Q: What does ML-r2SCAN meta-GGA give for RbAgSeO4 [Cmcm]?
A: The average electron effective mass is 0.4 m₀.

Q: What does ML-r2SCAN meta-GGA give for Li4NF [R-3m]?
A: The average electron effective mass is 0.5 m₀.

Task: estimate the ML-r2SCAN meta-GGA result for Au4KCsF14 [#33].
Answer: average electron effective mass 10 m₀

Q: What does ML-r2SCAN meta-GGA give for Ta5NaK4O15 [#85]?
A: The average electron effective mass is 0.6 m₀.

Task: estimate the ML-r2SCAN meta-GGA result for Sr3P2O8 [#14].
Answer: average electron effective mass 0.5 m₀

Q: What does ML-r2SCAN meta-GGA give for NbCoO4 [#13]?
A: The average electron effective mass is 1.9 m₀.

Task: estimate the ML-r²SCAN+rVV10 result for Sr2N2S [#15].
Answer: average electron effective mass 1.0 m₀

Q: What does ML-r²SCAN+rVV10 give for C15H13ClLa2O [#4]?
A: The average electron effective mass is 8 m₀.

Task: estimate the ML-r²SCAN+rVV10 result for Bi4SnSb4Te8Se3 [#8].
Answer: average electron effective mass 0.18 m₀

Task: estimate the ML-r²SCAN+rVV10 result for HgLiNaBr4 [#74].
Answer: average electron effective mass 0.4 m₀

Task: estimate the ML-r2SCAN meta-GGA result for LiCa3ZnP3O12 [#9].
Answer: average electron effective mass 0.6 m₀

Task: estimate the ML-r2SCAN meta-GGA result for Bi2Sr2O5 [#14].
Answer: average electron effective mass 0.6 m₀